Surrogate-model predictions

{"compound": "InP", "system": "phosphorus-arsenic pair (P_{In}–As_{In})", "method": "estimated hybrid DFT (HSE06)", "E_bind for (As_{In}–P_{In})²⁺ from As_{In}⁰ + P_{In}²⁺ (positive means attraction) [eV]": 0.53}
{"compound": "ferroelectric orthorhombic HfO₂", "system": "oxygen-sodium pair (Oᵢ–Naᵢ)", "method": "surrogate hybrid DFT (HSE06)", "remark": "shallow levels aren't counted", "(+/2+) level relative to the valence band maximum [eV]": 0.58}
{"compound": "diamond-cubic Ge", "space_group": "Fd-3m", "system": "As on Ge's site next to Zn on Ge's site", "method": "surrogate hybrid DFT (HSE06)", "E_bind for neutral pair from neutral constituents (positive means attraction) [eV]": 1.62}
{"compound": "monoclinic Ga₂O₃", "system": "niobium-barium pair (Nb_{Ga}–Ba_{Ga})", "method": "estimated hybrid DFT (HSE06)", "remark": "shallow levels aren't counted", "(0/+) level relative to the valence band maximum [eV]": 3.31}
{"compound": "SiC", "space_group": "F-43m", "system": "O migration by the vacancy mechanism, 3C, on C's site, paired with a vacancy of C, charge 0", "method": "ML-predicted DFT (r2SCAN)", "migration barrier [eV]": 4.09}
{"compound": "AlAs", "system": "bismuth hopping between interstitial positions, charge state +1", "method": "ML-estimated DFT (r2SCAN)", "migration barrier [eV]": 1.33}
{"compound": "Si", "system": "gold-aluminum pair (Au_{Si}–Al_{Si})", "method": "estimated hybrid DFT (HSE06)", "remark": "shallow levels aren't counted", "(-/0) level's depth below the conduction band minimum [eV]": 0.53}
{"compound": "wurtzite GaN", "space_group": "P63mc", "system": "Zn on Ga's site next to interstitial C", "method": "ML-hybrid DFT (HSE06)", "E_bind for neutral pair from neutral constituents (positive means attraction) [eV]": 2.7}
{"compound": "monoclinic O₂Zr", "space_group": "P2₁/c", "system": "vacancy-carbon pair (V_{Zr}–C_{O})", "method": "ML-estimated hybrid DFT (HSE06)", "remark": "shallow levels aren't counted", "(2-/-) level's depth below the conduction band minimum [eV]": 1.21}
{"compound": "BN", "space_group": "F-43m", "system": "Si on B's site next to interstitial Mn", "method": "surrogate hybrid DFT (HSE06)", "E_bind for (Si_{B}–Mnᵢ)³⁺ from Si_{B}⁺ + Mnᵢ²⁺ (positive means attraction) [eV]": -1.4}
{"compound": "TeZn", "system": "platinum hopping between interstitial positions, charge state 0", "method": "ML-predicted DFT (r2SCAN)", "migration barrier [eV]": 0.62}
{"compound": "CaF2", "space_group": "Fm-3m", "system": "interstitial Li next to interstitial Ni", "method": "ML-predicted hybrid DFT (HSE06)", "remark": "shallow levels aren't counted", "(+/2+) level relative to the valence band maximum [eV]": 4.67}
{"compound": "AlN", "system": "complex of interstitial vanadium and an aluminum vacancy", "method": "ML-predicted hybrid DFT (HSE06)", "remark": "shallow levels aren't counted", "(0/+) level's depth below the conduction band minimum [eV]": 3.8}
{"compound": "2H-Se₂W", "system": "lanthanum-germanium pair (La_{W}–Ge_{W})", "method": "estimated hybrid DFT (HSE06)", "remark": "shallow levels aren't counted", "(-/0) level relative to the valence band maximum [eV]": 0.42}
{"compound": "wurtzite zinc oxide", "system": "boron dopant on a zinc site neighboring a tin dopant on a zinc site", "method": "ML-predicted hybrid DFT (HSE06)", "E_bind for Fermi energy at mid-gap (positive means attraction) [eV]": -0.62}
{"compound": "InGaZnO4", "space_group": "P2/m", "system": "Ti on Ga's site next to Zn on Ga's site, an ordered alloy", "method": "surrogate hybrid DFT (HSE06)", "E_bind for Fermi energy at mid-gap (positive means attraction) [eV]": 0.5}
{"compound": "C-type O₃Y₂", "system": "tantalum-fluorine pair (Ta_{Y}–F_{O})", "method": "surrogate hybrid DFT (HSE06)", "E_bind for (F_{O}–Ta_{Y})³⁺ from F_{O}⁺ + Ta_{Y}²⁺ (positive means attraction) [eV]": -0.47}
{"compound": "corundum (Al₂O₃)", "system": "molybdenum-beryllium pair (Mo_{Al}–Be_{Al})", "method": "estimated hybrid DFT (HSE06)", "remark": "shallow levels aren't counted", "(2-/-) level relative to the valence band maximum [eV]": 6.76}
{"compound": "HfZrO4", "space_group": "Pc", "system": "Ba on Zr's site next to P on Zr's site, an ordered alloy", "method": "estimated hybrid DFT (HSE06)", "E_bind for neutral pair from neutral constituents (positive means attraction) [eV]": 4.27}
{"compound": "MgO", "space_group": "Fm-3m", "system": "La on Mg's site next to Na on Mg's site", "method": "surrogate hybrid DFT (HSE06)", "remark": "shallow levels aren't counted", "(0/+) level relative to the valence band maximum [eV]": 0.02}
{"compound": "bixbyite In₂O₃", "system": "silicon-molybdenum pair (Si_{In}–Mo_{In})", "method": "ML-hybrid DFT (HSE06)", "remark": "shallow levels aren't counted", "(3+/4+) level relative to the valence band maximum [eV]": 1.52}
{"compound": "AsGa", "system": "iron-silver pair (Fe_{Ga}–Ag_{Ga})", "method": "surrogate hybrid DFT (HSE06)", "remark": "shallow levels aren't counted", "(3-/2-) level relative to the valence band maximum [eV]": 1.12}
{"compound": "zircon-type HfO₄Si", "space_group": "I4₁/amd", "system": "manganese hopping between interstitial positions, charge state +2", "method": "ML-predicted hybrid DFT (HSE06)", "migration barrier [eV]": 0.4}
{"compound": "quartz (O₂Si)", "space_group": "P3₂21", "system": "hydrogen-selenium pair (Hᵢ–Se_{O})", "method": "surrogate hybrid DFT (HSE06)", "E_bind for neutral pair from neutral constituents (positive means attraction) [eV]": 0.26}